Machine-learning estimates, not calculations

4H-SiC, migration of the Sn_C–Va_C pair, charge state -1
functional: ML-DFT (r2SCAN)
migration barrier: 4.98 eV

bixbyite In2O3, migration of the Ni_In–Va_In pair, charge state +4
functional: surrogate hybrid DFT (HSE06)
migration barrier: 2.62 eV

wurtzite BeO, migration of the S_O–Va_O pair, charge state 0
functional: ML-DFT (r2SCAN)
migration barrier: 5.14 eV

rock salt TiC, migration of the Re_C–Va_C pair
functional: surrogate DFT (r2SCAN)
migration barrier: 4.59 eV

AlN [P63mc], Sb migration by the vacancy mechanism, wurtzite, on Al's site, paired with a vacancy of Al, charge -1
functional: ML-DFT (r2SCAN)
migration barrier: 2.96 eV

HfZrO4 [Pc], Mn migration by the interstitial mechanism, ordered ferroelectric, charge 0
functional: surrogate DFT (r2SCAN)
migration barrier: 1.51 eV

corundum Al2O3, interstitial silicon diffusion, charge state +2
functional: ML-predicted DFT (r2SCAN)
migration barrier: 2.61 eV

α-quartz GeO2, interstitial vanadium diffusion, charge state 0
functional: ML-estimated hybrid DFT (HSE06)
migration barrier: 1.1 eV

orthorhombic Si2N2O, interstitial carbon diffusion, charge state +2
functional: ML-estimated hybrid DFT (HSE06)
migration barrier: 1.48 eV

CdTe [F-43m], Pt migration by the interstitial mechanism, zinc-blende, charge +1
functional: ML-predicted DFT (r2SCAN)
migration barrier: 0.44 eV

ZrO2 [P42/nmc], In migration by the vacancy mechanism, tetragonal, on Zr's site, paired with a vacancy of Zr, charge -5
functional: ML-DFT (r2SCAN)
migration barrier: 2.68 eV

ZnSe, interstitial tantalum diffusion, charge state +5
functional: estimated DFT (r2SCAN)
migration barrier: 1.97 eV